Machine-learning estimates, not calculations

Calculations on Pnnm PtGe2(110) on a Pa-3 PdAs2(110) substrate with ML-estimated r²SCAN+rVV10 yield a separation work of 1.93 J m⁻².
With ML-estimated r²SCAN+rVV10, we obtain for P63/mmc Ru(10-10) on I4/mmm Pa(101) a separation work of 5.91 J m⁻².
Calculations on P6_3/mmc Ti(10-10) on a P6_3/mmc Ta4AlC3(0001) substrate with ML-estimated r²SCAN+rVV10 yield a separation work of 4.55 J m⁻².
With ML-estimated r²SCAN+rVV10, we obtain for C2/m CuAl(001) on a Pm-3m Ti3InN(100) substrate a separation work of 2.91 J m⁻².